Values estimated by a neural network for real and hypothetical materials (not simulated directly):

When Hf3Cu2Al7 (space group R-3m) is calculated with ML-DFT-r2SCAN, the transverse elastic wave velocity vt is 3.54 km/s. We ran ML-DFT-r2SCAN on Be₄O₃Se (space group P4̄m2) and found that its transverse elastic wave velocity vt is 5.39 km/s. We ran ML-DFT-r2SCAN on calcium nickel ruthenium arsenide (Ca₂Ni₃RuAs₄) (space group P4̄m2) and found that its transverse elastic wave velocity vt is 2.59 km/s. When YRuAsO (space group P4/nmm) is calculated with ML-DFT-r2SCAN, the transverse elastic wave velocity vt is 2.67 km/s. We ran ML-DFT-r2SCAN on intermetallic Ca₅La₂Rh (space group I4/mcm) and found that its transverse elastic wave velocity vt is 1.89 km/s. We ran ML-r²SCAN+U on manganese cobalt oxide (Mn₄CoO₈) (space group P1̄) and found that its transverse elastic wave velocity vt is 3.60 km/s. We ran ML-DFT-r2SCAN on scandium tin antimonide (Sc₁₀Sn₃Sb₃) (space group P6̄2m) and found that its transverse elastic wave velocity vt is 3.13 km/s. When sodium calcium gallium fluoride (NaCaGaF₆) (space group P3̄1c) is calculated with ML-DFT-r2SCAN, the transverse elastic wave velocity vt is 2.74 km/s. We ran ML-r²SCAN+U on lanthanum iron scandium oxide (LaFeSc₂O₆) (space group R3) and found that its transverse elastic wave velocity vt is 3.62 km/s. When Ca₄Zn₃As₄P (space group R3̄) is calculated with ML-r²SCAN+rVV10, the transverse elastic wave velocity vt is 2.85 km/s. When niobium tungsten molybdenum boride (NbWMo₂B₄) (space group P4̄m2) is calculated with ML-DFT-r2SCAN, the transverse elastic wave velocity vt is 4.55 km/s. When lanthanum iron germanide (La₂FeGe₄) (space group Amm2) is calculated with ML-DFT-r2SCAN, the transverse elastic wave velocity vt is 2.58 km/s.